Surrogate-model predictions

interface between Ce(001) and MoB2(01−12) | estimated r²SCAN+rVV10 (remark: this method has passed no lab check, and failed one on pairs that react) | ideal work of separation: 3.5 J/m²
Ca2Ge(100) (Pnma) on top of CaMoO4(101) (I4_1/a) | estimated r²SCAN+rVV10 | ideal work of separation: 1.1 J/m²